Estimated by a model fitted to DFT

1. 2H-MoS2 [P63/mmc], single Mo vacancy and Si substituting for Mo side by side: surrogate HSE06 complex binding energy, Si_Mo(-2) + v_Mo(-1) → Si_Mo–v_Mo(-3) 0.47 eV
2. HfO2 [Pca21], complex of iron substituting for hafnium and substitutional tantalum on the hafnium sublattice: estimated HSE06 binding energy of the -3 complex -0.13 eV